Calculated results with some random noise added

monoclinic HfO2, 1NN complex of one N atom in an interstitial position with N at an interstitial site; approximate HSE06; transition level above valence band (0/-1) 3.46 eV
hafnon, HfSiO4, complex of Ti substituting for Hf and a H atom at an interstitial site; approximate HSE06; thermodynamic 0/-2 level above the valence band 5.04 eV
zinc-blende GaAs, one Ga atom in place of a host As atom and B occupying one Ga site on neighbouring sites; approximate HSE06 (remark: B_Ga–Ga_As can rearrange into a lower defect); +1/0 thermodynamic level (from VBM) 0.49 eV
β-Si3N4, C_Si-O_i pair; approximate HSE06 (remark: C_Si–O_i(0) can rearrange into a lower defect; C_Si–O_i can rearrange into a lower defect); transition level above valence band (0/-2) 2.64 eV
4H-SiC, nearest-neighbor pair of O at a C site and Mg substituting for Si; approximate HSE06; ε(0/-1) above the valence band maximum 2.87 eV
monoclinic ZrO2 (P21/c), N on O's site next to Y on Zr's site; approximate HSE06; position of the +4/+3 level above the VBM 1.27 eV
A-type La2O3, nearest-neighbor pair of strontium replacing a lanthanum atom and silicon in place of one lanthanum atom; approximate HSE06; +1/0 ionization level above the VBM 0.36 eV
C-type Y2O3, O vacancy; approximate HSE06; ε(0/-1) − E_V 5.07 eV
diamond cubic Si (Fd-3m), complex of Se in place of one Si atom and a vacancy on the Si site; approximate HSE06; ε(+1/0) − E_V 1.3 eV
bulk hexagonal BN, C_B-V_N complex; approximate HSE06 (remark: C_B–v_N can rearrange into a lower defect); transition level above valence band (0/-2) 3.99 eV
wurtzite GaN, nearest-neighbour configuration of In at a site normally held by Ga and a vacant Ga site; approximate HSE06 (remark: In_Ga–v_Ga can rearrange into a lower defect); ε(-1/-2) − E_V 1.89 eV
quartz-type GeO2, N_O substitution next to a Si_Ge substitution; approximate HSE06 (remark: the host may rearrange around N_O–Si_Ge(+2)); transition level above valence band (+2/+1) 0.78 eV
diamond, Si_C-V_C pair; approximate HSE06; energy of the 0/-1 transition above the valence band top 1.62 eV
orthorhombic Si2N2O, V_O defect and N substituting for O on neighbouring sites; approximate HSE06; thermodynamic +1/0 level above the valence band 2.29 eV
α-Al2O3, Ge at a site normally held by Al and F substituting for O on neighbouring sites; approximate HSE06 (remark: some electrons of F_O–Ge_Al(-3) may be the host's own; some electrons of F_O–Ge_Al(-4) may be the host's own); -3/-4 charge-state transition energy above the VBM 7.5 eV
HfZrO4 (Pc), nearest-neighbor pair of an oxygen vacancy and substitutional lanthanum on the hafnium sublattice, an ordered alloy; approximate HSE06; energy of the -1/-2 transition above the valence band top 5.06 eV
rhombohedral LaAlO3, Ca_La substitution next to the Al vacancy; approximate HSE06 (remark: the host may rearrange around Ca_La–v_Al(+1); a lower state of Ca_La–v_Al(+1) may be missing; the host may rearrange around Ca_La–v_Al(0)); transition level above valence band (+1/0) 0.23 eV
zinc-blende CdTe, Ag occupying one Cd site next to the V_Cd defect; approximate HSE06 (remark: Ag_Cd–v_Cd can rearrange into a lower defect); 0/-1 level, VBM-referenced 0.31 eV
bixbyite In2O3 (Ia-3), single Zr atom replacing In paired with Zn on the In sublattice at nearest-neighbour distance; approximate HSE06; +2/+1 thermodynamic level (from VBM) 0.75 eV
wurtzite ZnO (P63mc), nearest-neighbour pair of the Ag_Zn substitutional defect and a single Zn vacancy; approximate HSE06; (-2/-3) level measured from the valence band maximum 2.1 eV
tetragonal SrTiO3, first-neighbour pair formed by the Fe-on-Ti substitution and an empty O lattice site; approximate HSE06 (remark: sensitive to the host's soft mode; the perfect host can distort, which the reference lacks); +3/+2 ionization level above the VBM 0.25 eV
zinc-blende ZnS (F-43m), Cl_S-V_Zn pair; approximate HSE06 (remark: the host may rearrange around Cl_S–v_Zn(+1)); energy of the +1/-1 transition above the valence band top 0.42 eV
InGaZnO4 (P2/m), 1NN complex of a single Zn atom replacing Ga with the Ga vacancy, an ordered alloy; approximate HSE06 (remark: the host may rearrange around Zn_Ga–v_Ga(0); the host may rearrange around Zn_Ga–v_Ga(-1)); energy of the 0/-1 transition above the valence band top 1.48 eV
α-quartz SiO2 (P3221), nearest-neighbour pair of N substituting for O and a single C atom replacing Si; approximate HSE06; ε(0/-1) above the valence band maximum 4.6 eV